Output of a DFT surrogate for real and hypothetical materials (not calculations):

[ML-r2SCAN] NiPt2Cu (space group Cmmm): Drude plasma energy ħΩ_p = 6.7 eV
[ML-r²SCAN, from the Fermi surface] Y4Sb3Mo2S6 (space group I-4m2): directionally averaged Drude plasma energy = 3.2 eV
[ML-r2SCAN] BaIr2SnP (space group No. 5): Drude plasma energy ħΩ_p = 2.8 eV
[ML-r2SCAN] NbRuPtMn (space group No. 42): Drude plasma energy ħΩ_p = 3.5 eV
[ML-r2SCAN] LaSnPdGe2 (space group I-4m2): Drude plasma energy ħΩ_p = 4.1 eV
[ML-r2SCAN] Pt2HfAl (space group No. 194): Drude plasma energy ħΩ_p = 4.4 eV
[ML-r2SCAN] V2Ir3Al (space group No. 123): Drude plasma energy ħΩ_p = 5.0 eV
[ML-r2SCAN] Yb2ZnSi3 (space group No. 69): Drude plasma energy ħΩ_p = 2.6 eV
[ML-r2SCAN] Zr2CrGaC (space group No. 123): Drude plasma energy ħΩ_p = 2.9 eV
[ML-r2SCAN] Y2Fe5Co5 (space group No. 47): Drude plasma energy ħΩ_p = 4.0 eV
[ML-r2SCAN] Yb4MgGa7N8 (space group No. 10): Drude plasma energy ħΩ_p = 1.1 eV
[ML-r2SCAN] Pt8SnTe2 (space group C2/m): Drude plasma energy ħΩ_p = 3.3 eV
[ML-r2SCAN] La8MgZn2 (space group No. 191): Drude plasma energy ħΩ_p = 2.6 eV
[ML-r2SCAN] GeZnIr (space group No. 74): Drude plasma energy ħΩ_p = 5.1 eV
[ML-r2SCAN] Mg8Ag2Ge (space group P6/mmm): Drude plasma energy ħΩ_p = 4.9 eV
[ML-r2SCAN] Cs2Bi5O11 (space group No. 51): Drude plasma energy ħΩ_p = 1.9 eV
[ML-r2SCAN] Mg2Ba4Cu2B (space group No. 139): Drude plasma energy ħΩ_p = 2.8 eV
[ML-r2SCAN] Sr4MgIn3 (space group No. 166): Drude plasma energy ħΩ_p = 4.1 eV
[ML-r2SCAN] Hf4LaGa5 (space group No. 123): Drude plasma energy ħΩ_p = 3.8 eV
[ML-r2SCAN] PdCu2Au4 (space group P-1): Drude plasma energy ħΩ_p = 6.6 eV
[ML-r2SCAN] Nd2Cu2Cd (space group P4/mbm): Drude plasma energy ħΩ_p = 3.7 eV
[ML-r2SCAN] Rh3Ag2P (space group No. 123): Drude plasma energy ħΩ_p = 5.0 eV
[ML-r2SCAN] TiVW14 (space group Cmmm): Drude plasma energy ħΩ_p = 6.2 eV
[ML-r2SCAN] Mn5GeP2 (space group No. 166): Drude plasma energy ħΩ_p = 2.5 eV
[ML-r2SCAN] MgPd4Bi (space group No. 12): Drude plasma energy ħΩ_p = 5.3 eV
[ML-r2SCAN] Os3Sn7 (space group No. 229): Drude plasma energy ħΩ_p = 2.6 eV
[ML-r²SCAN+rVV10] Ca5LaTe6 (space group No. 12): Drude plasma energy ħΩ_p = 2.4 eV
[ML-r2SCAN] Sc2Cr2Ge2C (space group No. 12): Drude plasma energy ħΩ_p = 2.0 eV
[ML-r2SCAN] Hf6Sb2Te2SeN4 (space group No. 107): Drude plasma energy ħΩ_p = 2.0 eV
[ML-r²SCAN+rVV10, from the Fermi surface] Sr2ZrAlCrP3 (space group Cmc21): directionally averaged Drude plasma energy = 1.6 eV
[ML-r2SCAN] Sc3Au7Ga4 (space group No. 12): Drude plasma energy ħΩ_p = 3.7 eV
[ML-r²SCAN+rVV10] SrNb3Se6 (space group No. 193): Drude plasma energy ħΩ_p = 1.9 eV